Properties of FeBrO
ML-estimated formation enthalpy: -1.3 eV/atom
Properties of Al₂Na
ML-estimated formation enthalpy: -0.13 eV/atom